At the ML-r²SCAN level, BaIrGe3 (space group No. 65) shows a 400–700 nm absorption cross section per volume of a sphere in water in the small-particle limit of 16.9 μm²/μm³. At the ML-r²SCAN level, MnPdNi2 (space group No. 139) shows a 400–700 nm absorption cross section per volume of a sphere in water in the small-particle limit of 13.5 μm²/μm³. At the ML-r²SCAN level, ZnGa4AlAs6 (space group No. 115) shows a 400–700 nm absorption cross section per volume of a sphere in water in the small-particle limit of 3.59 μm²/μm³. According to ML-r²SCAN, Ti3Ga4 (space group No. 139) has a 400–700 nm absorption cross section per volume of a sphere in water in the small-particle limit of 12.6 μm²/μm³. According to ML-r²SCAN, Ni2InP (space group No. 191) has a 400–700 nm absorption cross section per volume of a sphere in water in the small-particle limit of 17.1 μm²/μm³. At the ML-r²SCAN level, Zr3PtGaMn2Ge2 (space group No. 38) shows a 400–700 nm absorption cross section per volume of a sphere in water in the small-particle limit of 12.7 μm²/μm³. At the ML-r2SCAN+rVV10 level, Pd2InF8 (space group No. 12) shows a 400–700 nm absorption cross section per volume of a sphere in water in the small-particle limit of 14.1 μm²/μm³. At the ML-r²SCAN level, Co3As2 (space group No. 115) shows a 400–700 nm absorption cross section per volume of a sphere in water in the small-particle limit of 15.3 μm²/μm³. At the ML-r²SCAN level, La3Rh2Si4 (space group C2/m) shows a 400–700 nm absorption cross section per volume of a sphere in water in the small-particle limit of 16.2 μm²/μm³. At the ML-r²SCAN level, ScCuRuGa (space group F-43m) shows a 400–700 nm absorption cross section per volume of a sphere in water in the small-particle limit of 15.1 μm²/μm³. According to ML-r²SCAN, PdCu5Al6 (space group No. 65) has a 400–700 nm absorption cross section per volume of a sphere in water in the small-particle limit of 10.4 μm²/μm³. According to ML-r²SCAN, MnCrSi4 (space group P4/mmm) has a 400–700 nm absorption cross section per volume of a sphere in water in the small-particle limit of 5.32 μm²/μm³. At the ML-r²SCAN level, Mn3Ga2Co9Rh10 (space group No. 187) shows a 400–700 nm absorption cross section per volume of a sphere in water in the small-particle limit of 12.0 μm²/μm³. According to ML-r²SCAN, Sc3Ni7P4 (space group No. 12) has a 400–700 nm absorption cross section per volume of a sphere in water in the small-particle limit of 14.9 μm²/μm³. At the ML-r²SCAN level, BaRh4Ga6 (space group P-6m2) shows a 400–700 nm absorption cross section per volume of a sphere in water in the small-particle limit of 19.1 μm²/μm³. At the ML-r²SCAN level, ordered In3Sb0.5As1.5Pd10 (space group No. 55) shows a 400–700 nm absorption cross section per volume of a sphere in water in the small-particle limit of 19.0 μm²/μm³. According to ML-r²SCAN, CaMg8CoNi6Sn (space group No. 11) has a 400–700 nm absorption cross section per volume of a sphere in water in the small-particle limit of 19.9 μm²/μm³. According to ML-r²SCAN, Cr2Pt9Al (space group No. 123) has a 400–700 nm absorption cross section per volume of a sphere in water in the small-particle limit of 11.1 μm²/μm³. At the ML-r²SCAN level, Rh2CoSn (space group No. 139) shows a 400–700 nm absorption cross section per volume of a sphere in water in the small-particle limit of 13.6 μm²/μm³. According to ML-r²SCAN, Sr7Y (space group No. 225) has a 400–700 nm absorption cross section per volume of a sphere in water in the small-particle limit of 58.1 μm²/μm³. According to ML-r²SCAN, La3CoRu (space group No. 11) has a 400–700 nm absorption cross section per volume of a sphere in water in the small-particle limit of 12.2 μm²/μm³. According to ML-r²SCAN, Ca3Ni2Ir (space group No. 123) has a 400–700 nm absorption cross section per volume of a sphere in water in the small-particle limit of 29.1 μm²/μm³. At the ML-r²SCAN level, MgZrGa2 (space group No. 63) shows a 400–700 nm absorption cross section per volume of a sphere in water in the small-particle limit of 11.5 μm²/μm³. According to ML-r²SCAN, CaRhHf5 (space group No. 123) has a 400–700 nm absorption cross section per volume of a sphere in water in the small-particle limit of 17.1 μm²/μm³.